Calculated results with some random noise added

{"compound": "β-gallium oxide", "space_group": "C2/m, No. 12", "system": "magnesium-sulfur pair (Mg_Ga–S_O)", "method": "approximate DFT-HSE06", "remark": "Mg_Ga–S_O(+5) has rearranged away from the named sites; Mg_Ga–S_O(+5) may not be converged", "(5+/3+) CTL above the VBM [eV]": 1.37}
{"compound": "wurtzite ZnO", "space_group": "P63mc", "system": "Cu on Zn's site next to a vacancy of O", "method": "approximate DFT-HSE06", "pairing energy for (Cu_Zn–V_O)⁺ formed from Cu_Zn⁰ + V_O⁺ (> 0 is attractive) [eV]": 0.79}
{"compound": "silicon-I", "system": "carbon-cobalt pair (C_Si–Co_i)", "method": "approximate DFT-HSE06", "pairing energy for neutral defects (> 0 is attractive) [eV]": 0.72}
{"compound": "monoclinic hafnium oxide", "space_group": "P21/c, No. 14", "system": "yttrium-yttrium pair (Y_Hf–Y_Hf)", "method": "approximate DFT-HSE06", "pairing energy for n-type limit, E_F = E_c (> 0 is attractive) [eV]": -0.21}
{"compound": "zinc-blende GaAs", "space_group": "F-43m", "system": "interstitial H", "method": "approximate DFT-HSE06", "(+/-) CTL below the CBM [eV]": 1.15}
{"compound": "α-quartz silica", "system": "gallium-gallium pair (Ga_Si–Ga_Si)", "method": "approximate DFT-HSE06", "pairing energy for (Ga_Si–Ga_Si)²⁻ formed from Ga_Si⁻ + Ga_Si⁻ (> 0 is attractive) [eV]": -1.22}
{"compound": "2H-molybdenum disulfide", "space_group": "P63/mmc, No. 194", "system": "chlorine-rhenium pair (Cl_S–Re_Mo)", "method": "approximate DFT-HSE06", "remark": "the donor level of Re_Mo is probably too deep", "pairing energy for (Cl_S–Re_Mo)⁰ formed from Cl_S⁰ + Re_Mo⁰ (> 0 is attractive) [eV]": 0.63}
{"compound": "4H-silicon carbide", "system": "boron-fluorine pair (B_Si–F_C)", "method": "approximate DFT-HSE06", "pairing energy for neutral defects (> 0 is attractive) [eV]": 4.08}
{"compound": "h-boron nitride", "space_group": "P63/mmc, No. 194", "system": "oxygen-vacancy pair (O_N–V_B)", "method": "approximate DFT-HSE06", "remark": "v_B can rearrange into a lower defect", "pairing energy for neutral defects (> 0 is attractive) [eV]": 6.37}
{"compound": "anatase titanium dioxide", "space_group": "I41/amd, No. 141", "system": "aluminum-vacancy pair (Al_Ti–V_O)", "method": "approximate DFT-HSE06", "pairing energy for (Al_Ti–V_O)⁺ formed from Al_Ti⁻ + V_O²⁺ (> 0 is attractive) [eV]": 0.69}
{"compound": "wurtzite gallium nitride", "space_group": "P63mc, No. 186", "system": "lithium-sulfur pair (Li_Ga–S_N)", "method": "approximate DFT-HSE06", "(+/0) CTL above the VBM [eV]": 0.71}
{"compound": "zinc-blende Si0.5Ge0.5", "space_group": "F-43m, No. 216", "system": "boron-vacancy pair (B_Ge–V_Ge), an ordered alloy", "method": "approximate DFT-HSE06", "remark": "B_Ge–v_Ge(0) can rearrange into a lower defect; v_Ge(0) can rearrange into a lower defect", "pairing energy for neutral defects (> 0 is attractive) [eV]": 0.6}
{"compound": "rutile tin dioxide", "system": "nitrogen-tantalum pair (N_O–Ta_Sn)", "method": "approximate DFT-HSE06", "remark": "N_O–Ta_Sn(+6) may not be converged; the host may rearrange around N_O–Ta_Sn(+6)", "(6+/+) CTL above the VBM [eV]": 0.44}
{"compound": "monoclinic zirconia", "system": "gallium-hafnium pair (Ga_Zr–Hf_Zr)", "method": "approximate DFT-HSE06", "acceptor ionization energy (0/-) [eV]": 0.75}
{"compound": "disilicon dinitride oxide", "space_group": "Cmc21, No. 36", "system": "carbon-vacancy pair (C_N–V_N)", "method": "approximate DFT-HSE06", "remark": "C_N–v_N can rearrange into a lower defect", "(-/2-) CTL above the VBM [eV]": 4.65}
{"compound": "zinc-blende indium phosphide", "system": "interstitial aluminum (Al_i) diffusion, triply positive", "method": "approximate DFT-r2SCAN", "migration barrier for 3D diffusion [eV]": 1.52}